Neural-network predictions for real and hypothetical materials

Task: estimate the ML-r2SCAN result for Zr₅Cr₅Sb₄Mo [Immm, #71].
Answer: elastic shear modulus 62 GPa

Q: What does ML-r2SCAN+rVV10 give for HfCO₄ [I4̄, #82]?
A: The elastic shear modulus is 10.8 GPa.

Q: What does ML-PBEsol give for LaMnGeH [Fd-3m]?
A: The elastic shear modulus is 49 GPa.

Q: What does ML-r2SCAN+rVV10 give for SrIrGa3 [Imma]?
A: The elastic shear modulus is 47.3 GPa.

Q: What does ML-r2SCAN+rVV10 give for tantalum oxytrifluoride (TaOF₃) [Cmcm, #63]?
A: The elastic shear modulus is 58 GPa.

Task: estimate the ML-r2SCAN result for CdCa₃N₃ [R3̄c, #167].
Answer: elastic shear modulus 37.4 GPa

Task: estimate the ML-PBEsol result for Sc4InGeC2 [Fm-3m].
Answer: elastic shear modulus 67 GPa

Task: estimate the ML-r2SCAN result for Ti6MnRh5 [P4/nmm].
Answer: elastic shear modulus 59 GPa

Task: estimate the ML-r2SCAN result for InTi₄Zr [C2/m, #12].
Answer: elastic shear modulus 52 GPa

Task: estimate the ML-r2SCAN result for In₂MgPr₂ [Immm, #71].
Answer: elastic shear modulus 29.7 GPa

Task: estimate the ML-r2SCAN result for NiCuCa₈O₁₀ [C222, #21].
Answer: elastic shear modulus 75 GPa

Task: estimate the ML-r2SCAN result for ReB [P-3m1].
Answer: elastic shear modulus 234 GPa

Q: What does ML-r2SCAN give for CdIn₂B₄TiO₁₂ [P3₂21, #154]?
A: The elastic shear modulus is 71 GPa.

Task: estimate the ML-r2SCAN result for Ag₂Ta₃ [C2/m, #12].
Answer: elastic shear modulus 53 GPa

Task: estimate the ML-r2SCAN result for Ti₂Zr₂N₃ [R3̄m, #166].
Answer: elastic shear modulus 127 GPa

Q: What does ML-r2SCAN give for BaLaSi₂Bi₃Pd₅ [P4mm, #99]?
A: The elastic shear modulus is 27.0 GPa.

Task: estimate the ML-r2SCAN result for Sc2AgAu [P4/mmm].
Answer: elastic shear modulus 38.7 GPa

Task: estimate the ML-r2SCAN result for PdAg₃Mg₂Hf₂ [P31m, #157].
Answer: elastic shear modulus 37.8 GPa

Task: estimate the ML-r2SCAN result for TiMgHf₂ [Amm2, #38].
Answer: elastic shear modulus 42.7 GPa

Q: What does ML-r2SCAN give for CoSc₂YLa [P4/mmm, #123]?
A: The elastic shear modulus is 26.3 GPa.

Q: What does ML-r2SCAN give for Ga₁₄Ca₈Ge₉ [R3c, #161]?
A: The elastic shear modulus is 39.5 GPa.

Q: What does ML-r2SCAN give for Cs₃InO₆ [R32, #155]?
A: The elastic shear modulus is 10.3 GPa.

Task: estimate the ML-r2SCAN result for ScKSe₂ [I4₁/amd, #141].
Answer: elastic shear modulus 28.7 GPa

Task: estimate the ML-r2SCAN result for LaW6Se8 [R-3].
Answer: elastic shear modulus 43.5 GPa

Q: What does ML-r2SCAN give for Ga₄Si₃Ge₂ [P3̄m1, #164]?
A: The elastic shear modulus is 50 GPa.

Task: estimate the ML-r2SCAN result for Y4U3PSe2 [P3].
Answer: elastic shear modulus 40.7 GPa

Q: What does ML-r2SCAN+rVV10 give for Al₂SeS₂ [I4₁md, #109]?
A: The elastic shear modulus is 23.1 GPa.

Q: What does ML-r2SCAN give for Ta₆UPdLa₈O₃₂ [P1, #1]?
A: The elastic shear modulus is 66 GPa.

Task: estimate the ML-r2SCAN result for CuNi35Sb7Se16 [Pmmm].
Answer: elastic shear modulus 37.3 GPa

Q: What does ML-r2SCAN give for PbBa₂Ge₂ [P4/mbm, #127]?
A: The elastic shear modulus is 20.8 GPa.

Q: What does ML-r2SCAN+rVV10 give for Ru₈Cd₃MgSe₁₆ [Pmm2, #25]?
A: The elastic shear modulus is 36.0 GPa.

Q: What does ML-r2SCAN+U give for Fe2ScTiO6 [R3]?
A: The elastic shear modulus is 79 GPa.